Estimates, from a fitted model

Columns: ML-estimated cell parameter c [ångströms]; ML-estimated atomic volume Ω [Å³]; ML-estimated thermal conductivity [W m⁻¹ K⁻¹]; ML-estimated Debye temperature θ_D [K]
Sr₃Sc₂Fe₂P₂O₅ (space group I4/mmm) | 19.62 15.2 2.8 385
Hf₂.₂₅N₁.₂₉Ti₀.₇₅ (space group R3̄m) | 14.10 15.1 21 352
YbGaSi (space group P6/mmm) | 5.82 19.8 14 280
YbAg4As2 (space group P42/mnm) | 8.15 19.2 10 188
Sr₃Bi₅Mn (space group P6₃/mcm) | 7.18 31 5.1 138
ZrNd₃Sb₅ (space group P6₃/mcm) | 6.26 27 8 237
KFe1.95Co0.05As2 (space group I4/mmm) | 14.59 20 2.7 229
LaTa₅O₁₂ (space group R3̄m) | 19.18 12.6 2.3 397
LaCo4 (space group I-4m2) | 7.57 15.3 12 256
K₈ZnIn₁₀ (space group P4/nnc) | 15.00 36 0.9 172
Cl₀.₈₇₆Fe₁.₇₉₉₂Ni₀.₁₁₄₈Mo₀.₂₁ (space group P6₃/mmc) | 9.41 15.3 2.8 287
La₂SnBr₂ (space group P3̄m1) | 12.21 35 1.3 178
GdCuSb₃ (space group I4mm) | 11.13 24 10 207
SmH2Co0.84In1.16 (space group P4/nmm) | 6.24 14.2 2.3 322
NaCa₃TeO₆ (space group R3̄c) | 12.45 13.0 2.1 487
Zr₂Al₀.₇₉Sb₀.₂₁C (space group P6₃/mmc) | 18.95 17.2 20 490